Rough figures, taken from calculations and perturbed at random

monoclinic ZrO2 (space group P21/c), Hf at a Zr site next to Y in place of one Zr atom / approximate HSE06 / binding energy evaluated at the conduction band's bottom: -0.16 eV
zinc-blende GaAs, Cu occupying one Ga site as a nearest neighbour of Si at a site normally held by As / approximate HSE06 (remark: Cu_Ga–Si_As can rearrange into a lower defect) / binding energy of the complex formed via Cu_Ga(0) + Si_As(-1) → Cu_Ga–Si_As(-1): 0.38 eV
SrTiO3, Mg in interstitial configuration in the +2 charge state, tetragonal / approximate HSE06 / migration barrier (in all three dimensions): 0.65 eV
AlAs (space group F-43m), vacancy-mediated phosphorus diffusion, zinc-blende, on As's site, paired with a vacancy of As, charge -1 / approximate HSE06 / long-range migration barrier (in all three dimensions): 2.35 eV
β-Ga2O3 (space group C2/m), Li on Ga's site / approximate HSE06 / 0/-1 level relative to the VBM: 1.34 eV
cubic diamond (C), Be on C's site next to Mg on C's site / approximate HSE06 / transition level above valence band (0/-1): 2.52 eV
Y2O3 (space group Ia-3), P migration by the interstitial mechanism, bixbyite, charge +5 / approximate HSE06 (remark: r2SCAN's barrier changed by -0.50 eV from the smaller supercell to the larger, so it may not be converged in the cell's size) / migration barrier (in all three dimensions): 2.77 eV
rhombohedral LaAlO3, interstitially diffusing Mn in the 0 charge state, unpaired electrons: 1 / approximate HSE06 / migration enthalpy (along [1 2 -1]): 1.86 eV
ZnTe (space group F-43m), vacancy-assisted Na on Zn sites (with V_Zn) in charge state -3, zinc-blende / approximate r2SCAN (remark: The guest and the vacancy have formal charges of one sign, so they may repel, and be kept together only by the definition; In r2SCAN a form with the empty site further from the guest, or the host further rearranged, lies up to 0.2 eV below the lowest compact form) / hopping barrier for long-range diffusion (in all three dimensions): 1.42 eV
HfSiO4, mobile interstitial Sb carrying total charge +3, zircon-type / approximate r2SCAN / migration barrier (along [0 0 1]): 2.19 eV
zinc-blende BN, complex of O replacing a N atom and Si on the B site / approximate HSE06 / CBM-referenced depth of ε(+2/0): 2.13 eV
Hf0.5Zr0.5O2 in hafnia's polar orthorhombic form, with Hf and Zr in alternate (001) planes, N_O-W_Hf complex / approximate HSE06 (remark: a level of N_O–W_Hf may be missing) / binding energy for N_O(-1) + W_Hf(+2) → N_O–W_Hf(+1): 1.37 eV
α-Al2O3, Ga_Al substitution paired with Hf on the Al site / approximate HSE06 / transition level above valence band (+1/-1): 5.84 eV
hexagonal La2O3, 1NN complex of the Zr_La substitutional defect with Al occupying one La site / approximate HSE06 / binding energy (positive if they attract) (Al_La(0) + Zr_La(-1) → Al_La–Zr_La(-1)): 0.71 eV
4H-SiC, complex of interstitial N and a single P atom replacing C at nearest-neighbour separation / approximate HSE06 (remark: N_i can rearrange into a lower defect) / binding energy (positive if they attract) (Fermi level at mid-gap): 0.28 eV
diamond-cubic Ge, P_Ge-O_i pair / approximate HSE06 / binding energy (positive if they attract) (between neutral defects): 0.92 eV